Estimates for ideal, clean interfaces

Im-3m Na(100) on I4/m Ba2CaWO6(110); surrogate r2SCAN+rVV10 (remark: this method failed a lab check: work of separation); work of separation (WoS) 0.99 J m⁻²
Pm-3m LaPb3(110) on P-3m1 Ti2O(10-10); surrogate r2SCAN+rVV10; work of separation (WoS) 2.92 J m⁻²
NbTe4 (110) on top of TiS3 (10-1); surrogate r2SCAN+rVV10 (remark: this method failed a lab check: work of separation); work of separation (WoS) 0.28 J m⁻²
ZrW2 (110) on top of Bi2O3 (010); surrogate r2SCAN+rVV10 (remark: this method failed a lab check: work of separation); work of separation (WoS) 2.35 J m⁻²